Estimated by a model fitted to DFT

HfO2 (Pca21), W migration by the interstitial mechanism, polar orthorhombic, charge +3
functional: ML-estimated r²SCAN
migration barrier: 2.93 eV